Estimated by a model fitted to DFT

crystal & method & remark & work of separation [J/m²] \\
\hline
film of molybdenum phosphide (0001) on gallium(II) sulfide (0001) & ML-predicted r²SCAN+rVV10 & this method failed a lab check: work of separation & 1.3 \\
film of Y2BiO2(101) on Mn5Ge3(10-10) & ML-predicted r²SCAN+rVV10 & - & 1.23 \\
film of TbHg(110) on tantalum phosphide (103) & ML-predicted r²SCAN+rVV10 & - & 2.4 \\
I4/mcm Ni2B(101) on Pm-3m LaCd(100) & ML-predicted r²SCAN+rVV10 & - & 3.67 \\
film of PdHg(101) on niobium(110) & ML-predicted r²SCAN+rVV10 & - & 3.3 \\
film of LiPb(11-20) on tetragonal molybdenum dioxide (100) & ML-predicted r²SCAN+rVV10 & - & 1.4 \\
film of ErMg(110) on HfW2(100) & ML-predicted r²SCAN+rVV10 & - & 3.65 \\
film of silver subfluoride (10-10) on V3Ge(100) & ML-predicted r²SCAN+rVV10 & - & 2.86 \\